Estimates from a network trained on simulations (not simulated directly):

When NiGaSe2 (nickel gallium selenide) (P3m1) is calculated with ML-r2SCAN, the minimum plasma frequency is 1.11 eV.
When Al2AuCu4 intermetallic (R-3m) is calculated with ML-r2SCAN, the longitudinal sound velocity is 4.76 km s⁻¹.
When SrZr2O5 (strontium zirconium oxide) (I4/mcm) is calculated with ML-r2SCAN, the ⟨ħω_LO⟩ is 64.7 meV.
When ordered Ba0.5Sr0.5MnP2O8 (C2) is calculated with ML-r2SCAN+U shifted to the HSE06 gap, the birefringence in the long-wavelength limit is 0.087.
We ran ML-r2SCAN on LaGaN (lanthanum gallium nitride) (R-3m) and found that its cohesive energy E_c is 5.02 eV per atom.
We ran ML-r2SCAN on Cu9Se8 (Imm2) and found that its J_s is 0.030 T.
We ran ML-r2SCAN + spin-orbit coupling on Ba3AlSb3 (barium aluminum antimonide) (Cmce) and found that its SOC-corrected r2SCAN band gap is 0.58 eV.
When Ba2CaS2F2 (P-4m2) is calculated with ML-r2SCAN and HSE06, the maximum thickness-shear-mode (TSM) coupling coefficient k² is 0.6 %.
When Cs2GeO3 (P21/c) is calculated with ML-r2SCAN, the zero-point energy (ZPE) is 48.6 meV atom⁻¹.
We ran ML-r2SCAN+U on Mn2Ni2AgHF9 (P1) and found that its Curie-Weiss temperature θ_CW is -78 K.
We ran ML-r2SCAN on SrSnTeO6 (P-31c) and found that its total integrated IR intensity is 5208 km/mol.
When Be3SiB2 (Pnma) is calculated with ML-r2SCAN, the cohesive energy E_c is 4.67 eV per atom.
We ran ML-GW (G0W0 from r2SCAN) on SrH10C11N2O9 (P-1) and found that its predicted minimum direct band gap with spin-orbit coupling is 5.03 eV.
We ran ML-r2SCAN + spin-orbit coupling on Rb3K2CuSb2 (rubidium potassium copper antimonide) (R-3m) and found that its spin-splitting coefficient α for conduction electrons is 0.0000 eV Å.
We ran ML-r2SCAN on LaNiPtSi2 (lanthanum nickel platinum silicide) (P4/nmm) and found that its cohesive energy including spin-orbit coupling is 5.60 eV per atom.
When Ba3V2Ge6As4P2O19 (P3) is calculated with ML-HSE06, the electronic polarizability is 59.3 Å³ per formula unit.
When LiLa(CN2)2 (P21/m) is calculated with ML-r2SCAN, the ionic permittivity is 7.5.
When Ba3SiBr3 (R-3) is calculated with ML-r2SCAN+rVV10, the bulk modulus B is 22 GPa.
When Na4NiO3 (Cc) is calculated with ML-r2SCANh, the largest atom-resolved magnetic moment is 1.55 μB.
When BaThAu2 intermetallic (Pmn21) is calculated with ML-r2SCAN, the volume-normalised absorption cross-section of a small spherical particle in water over 700–1350 nm is 6.30 μm²/μm³.
We ran ML-r2SCAN+rVV10 on Ba2CaTe3 (barium calcium telluride) (P-3m1) (at 300 K) and found that its frequency below which phonons contribute 90% of κ_L is 86 1/cm.
We ran ML-r2SCAN shifted to the HSE06 gap on Sr3Mg3Cr6Se16O8 (P-3m1) and found that its energy at which direct absorption first reaches 10 per micrometre is 1.62 eV.
When Na4Zr2CuSb2Te4S6 (P1) is calculated with ML-r2SCAN+rVV10 and r2SCAN, the α_h is 1.69.
We ran ML-r2SCAN on LiNbO3 (lithium niobium oxide) (R3c) and found that its electronic polarizability is 7.4 Å³ per formula unit.